Estimated by a model fitted to DFT

1. cuprite Cu2O, defect pair of the Li interstitial and a Nb atom occupying a Cu lattice site (Li_i–Nb_Cu): surrogate hybrid DFT (HSE06) association energy for Fermi energy at mid-gap (positive means attraction) -0.47 eV
2. diamond cubic Si (space group Fd-3m), Pd on Si's site next to Se on Si's site: ML-hybrid DFT (HSE06) association energy for Fermi energy at mid-gap (positive means attraction) 1.34 eV
3. α-Al2O3 (space group R-3c), defect pair of a Ti atom occupying an Al lattice site and a Re atom occupying an Al lattice site (Ti_Al–Re_Al): ML-hybrid DFT (HSE06) association energy for Re_Al^{-1} + Ti_Al^{-1} -> (Re_Al-Ti_Al)^{-2} (positive means attraction) 0.4 eV
4. cubic Y2O3 (space group Ia-3), Cu on Y's site next to Hf on Y's site: ML-hybrid DFT (HSE06) association energy for Cu_Y^{+1} + Hf_Y^{+1} -> (Cu_Y-Hf_Y)^{+2} (positive means attraction) 0.07 eV
5. diamond-cubic Ge (space group Fd-3m), S on Ge's site next to interstitial vanadium (V, which isn't a vacancy): estimated hybrid DFT (HSE06) (remark: shallow levels aren't counted) E_c − ε(+1/0) 0.15 eV
6. monoclinic HfO2, defect pair of a W atom occupying a Hf lattice site and a K atom occupying a Hf lattice site (W_Hf–K_Hf): surrogate hybrid DFT (HSE06) association energy for Fermi energy at mid-gap (positive means attraction) 1.85 eV
7. α-quartz GeO2 (space group P3121), defect pair of a Zn atom occupying a Ge lattice site and a S atom occupying an O lattice site (Zn_Ge–S_O): surrogate hybrid DFT (HSE06) (remark: shallow levels aren't counted) ε(0/-1) − E_v 3.13 eV
8. bixbyite In2O3 (space group Ia-3), Cu on In's site next to Mg on In's site: surrogate hybrid DFT (HSE06) (remark: shallow levels aren't counted) ε(-1/-2) − E_v 1.9 eV
9. monoclinic ordered Hf0.5Zr0.5O2 (space group Pc), defect pair of a Si atom occupying a Hf lattice site and a Cd atom occupying a Zr lattice site (Si_Hf–Cd_Zr), ordered arrangement of the alloy atoms: estimated hybrid DFT (HSE06) (remark: shallow levels aren't counted) ε(-1/-2) − E_v 1.38 eV
10. cubic Sc2O3 (space group Ia-3), interstitial Cr next to interstitial Na: ML-hybrid DFT (HSE06) association energy for Cr_i^{+2} + Na_i^{+1} -> (Cr_i-Na_i)^{+3} (positive means attraction) -0.32 eV
11. zinc-blende GaAs, defect pair of a Sb atom occupying a Ga lattice site and a Cl atom occupying an As lattice site (Sb_Ga–Cl_As): surrogate hybrid DFT (HSE06) association energy for Fermi energy at mid-gap (positive means attraction) 0.1 eV
12. wurtzite GaN (space group P63mc), Ru interstitial migration, q = +1: estimated DFT (r2SCAN) migration barrier 1.12 eV
13. B4 ZnO, defect pair of the Be interstitial and a Ta atom occupying a Zn lattice site (Be_i–Ta_Zn): ML-predicted hybrid DFT (HSE06) (remark: shallow levels aren't counted) ε(+4/+3) − E_v 1.5 eV
14. 2H-WSe2 (space group P63/mmc), Sn on W's site next to interstitial Li: ML-hybrid DFT (HSE06) association energy for Sn_W^{-2} + Li_i^{+1} -> (Sn_W-Li_i)^{-1} (positive means attraction) 0.87 eV
15. rhombohedral YOF (space group R-3m), Be interstitial migration, q = +2: ML-predicted DFT (r2SCAN) migration barrier 1.36 eV
16. β-Si3N4, defect pair of a Sr atom occupying a Si lattice site and a C atom occupying a N lattice site (Sr_Si–C_N): ML-hybrid DFT (HSE06) (remark: shallow levels aren't counted) ε(+1/0) − E_v 1.55 eV